These calculated values have been blurred a little, so none is exact

Q: What does approximate HSE06 give for a defect pair of substitutional La on the Hf site and substitutional La on the Hf site in monoclinic hafnium(IV) oxide (remark: the host may rearrange around La_Hf–La_Hf(+1); a lower state of La_Hf–La_Hf(+1) may be missing; the host may rearrange around La_Hf–La_Hf(0))?
A: The donor level (+/0) above Ev is 0.67 eV.

Q: What does approximate HSE06 give for a defect pair of substitutional Zn on the Sn site and substitutional Sb on the Sn site in rutile tin(IV) oxide?
A: The acceptor level (0/-) above Ev is 1.5 eV.

Task: estimate the approximate HSE06 result for Sc on Zr's site next to a vacancy of O in monoclinic ZrO2 (space group P21/c) (remark: at or just beyond a band edge in HSE06).
Answer: double acceptor level (-/2-) above Ev 5.01 eV

Task: estimate the approximate HSE06 result for a defect pair of substitutional Zr on the Sc site and substitutional N on the O site in cubic scandium sesquioxide.
Answer: donor level (+/0) above Ev 1.55 eV

Q: What does approximate HSE06 give for substitutional Zr on the Si site in α-quartz silicon(IV) oxide?
A: The acceptor level (0/-) above Ev is 7.43 eV.

Task: estimate the approximate HSE06 result for a defect pair of an O vacancy and substitutional N on the O site in β-gallium sesquioxide.
Answer: transition level (+/-) above Ev 2.89 eV

Task: estimate the approximate HSE06 result for a defect pair of substitutional Y on the Zr site and substitutional Ta on the Hf site in monoclinic hafnium zirconate (space group Pc) (an ordered alloy).
Answer: acceptor level (0/-) above Ev 4.6 eV

Q: What does approximate HSE06 give for Mg on B's site next to a vacancy of N in h-BN (space group P63/mmc)?
A: The acceptor level (0/-) above Ev is 4.39 eV.

Q: What does approximate HSE06 give for a defect pair of substitutional Ti on the Al site and substitutional La on the Al site in alpha-aluminum(III) oxide (space group R-3c)?
A: The double acceptor level (-/2-) above Ev is 7.94 eV.

Q: What does approximate HSE06 give for substitutional B on the C site in 4H-carborundum?
A: The donor level (+/0) above Ev is 0.31 eV.

Q: What does approximate HSE06 give for a divacancy (V2) in diamond cubic elemental silicon (space group Fd-3m) (remark: at or just beyond a band edge in HSE06)?
A: The double donor level (2+/+) above Ev is -0.66 eV.

Q: What does approximate HSE06 give for a defect pair of an In vacancy and substitutional N on the O site in monoclinic indium gallium zinc oxide (space group P2/m) (an ordered alloy)?
A: The donor level (+/0) above Ev is 2.35 eV.

Q: What does approximate HSE06 give for a defect pair of a substitutional O dopant and a substitutional Ge dopant in cubic diamond (carbon)?
A: The double donor level (2+/+) above Ev is 0.26 eV.

Q: What does approximate HSE06 give for a defect pair of substitutional Zn on the Ga site and a Ga antisite on the Sb site in gallium(III) antimonide-I?
A: The double acceptor level (-/2-) above Ev is 0.61 eV.